Output of a DFT surrogate (not calculations)

Calculations on Zr13Sn4Ir3Pd15 [P-3m1] with ML-DFT (r2SCAN) yield an absorption cross section per particle volume (C_abs/V) for a small sphere immersed in water, 400 to 700 nm of 13.1 μm²/μm³.

With ML-DFT (r2SCAN), we obtain for Zr4P3C4 [P-1] an absorption cross section per particle volume (C_abs/V) for a small sphere immersed in water, 400 to 700 nm of 11.5 μm²/μm³.

With ML-DFT (r2SCAN), we obtain for Sc4RhCu2Al [R-3m] an absorption cross section per particle volume (C_abs/V) for a small sphere immersed in water, 400 to 700 nm of 20.1 μm²/μm³.

With ML-DFT (r2SCAN), we obtain for Sr3Ca4Pd4 [Immm, orthorhombic] an absorption cross section per particle volume (C_abs/V) for a small sphere immersed in water, 400 to 700 nm of 34.6 μm²/μm³.

With ML-DFT (r2SCAN), we obtain for La3Y3AsSe8 [P3m1, trigonal] an absorption cross section per particle volume (C_abs/V) for a small sphere immersed in water, 400 to 700 nm of 4.01 μm²/μm³.

Calculations on Mg2Hf2C [P3m1, trigonal] with ML-DFT (r2SCAN) yield an absorption cross section per particle volume (C_abs/V) for a small sphere immersed in water, 400 to 700 nm of 21.8 μm²/μm³.

Calculations on InPd4BiAs2 [P4/mmm, tetragonal] with ML-DFT (r2SCAN) yield an absorption cross section per particle volume (C_abs/V) for a small sphere immersed in water, 400 to 700 nm of 18.7 μm²/μm³.

With ML-DFT (r2SCAN), we obtain for Sc3IrB7 [Cmcm] an absorption cross section per particle volume (C_abs/V) for a small sphere immersed in water, 400 to 700 nm of 12.3 μm²/μm³.

With ML-r2SCAN+rVV10, we obtain for BaGeSb2 [I4/mcm] an absorption cross section per particle volume (C_abs/V) for a small sphere immersed in water, 400 to 700 nm of 10.0 μm²/μm³.

With ML-DFT (r2SCAN), we obtain for Y3CuGe2 [P-62m, hexagonal] an absorption cross section per particle volume (C_abs/V) for a small sphere immersed in water, 400 to 700 nm of 17.9 μm²/μm³.

With ML-DFT (r2SCAN), we obtain for YScMgZn [P4mm] an absorption cross section per particle volume (C_abs/V) for a small sphere immersed in water, 400 to 700 nm of 21.2 μm²/μm³.

Calculations on V2ReRu [Fm-3m, cubic] with ML-DFT (r2SCAN) yield an absorption cross section per particle volume (C_abs/V) for a small sphere immersed in water, 400 to 700 nm of 6.93 μm²/μm³.

With ML-DFT (r2SCAN), we obtain for Y4PdAg2Al [R-3m, rhombohedral] an absorption cross section per particle volume (C_abs/V) for a small sphere immersed in water, 400 to 700 nm of 24.1 μm²/μm³.

With ML-DFT (r2SCAN), we obtain for Sr2LaMg [P4/mmm] an absorption cross section per particle volume (C_abs/V) for a small sphere immersed in water, 400 to 700 nm of 36.6 μm²/μm³.

With ML-DFT (r2SCAN), we obtain for Ba3CaMn6Al36Ga2 [C2] an absorption cross section per particle volume (C_abs/V) for a small sphere immersed in water, 400 to 700 nm of 10.2 μm²/μm³.

With ML-DFT (r2SCAN), we obtain for Ca3In2Ni3Ge6Pd5 [P31m] an absorption cross section per particle volume (C_abs/V) for a small sphere immersed in water, 400 to 700 nm of 22.8 μm²/μm³.

Calculations on ZrPd2Pt8 [C2/m, monoclinic] with ML-DFT (r2SCAN) yield an absorption cross section per particle volume (C_abs/V) for a small sphere immersed in water, 400 to 700 nm of 12.0 μm²/μm³.

With ML-DFT (r2SCAN), we obtain for Fe3Co3Zn2 [R-3m] an absorption cross section per particle volume (C_abs/V) for a small sphere immersed in water, 400 to 700 nm of 16.0 μm²/μm³.

With ML-DFT (r2SCAN), we obtain for Mg2Pd3Cu [P-3m1, trigonal] an absorption cross section per particle volume (C_abs/V) for a small sphere immersed in water, 400 to 700 nm of 24.0 μm²/μm³.

With ML-DFT (r2SCAN), we obtain for Ti2SbGa [P4/mmm, tetragonal] an absorption cross section per particle volume (C_abs/V) for a small sphere immersed in water, 400 to 700 nm of 14.3 μm²/μm³.

Calculations on Tb6SnSi2Se3 [C2/m] with ML-DFT (r2SCAN) yield an absorption cross section per particle volume (C_abs/V) for a small sphere immersed in water, 400 to 700 nm of 16.5 μm²/μm³.

With ML-DFT (r2SCAN), we obtain for Ba4Al3Ga3Si2 [Pmma, orthorhombic] an absorption cross section per particle volume (C_abs/V) for a small sphere immersed in water, 400 to 700 nm of 12.8 μm²/μm³.

Calculations on Mg4Ni5Sn4 [R3m] with ML-DFT (r2SCAN) yield an absorption cross section per particle volume (C_abs/V) for a small sphere immersed in water, 400 to 700 nm of 22.6 μm²/μm³.

With ML-DFT (r2SCAN), we obtain for Ta2Ni3Zn [P3m1, trigonal] an absorption cross section per particle volume (C_abs/V) for a small sphere immersed in water, 400 to 700 nm of 11.1 μm²/μm³.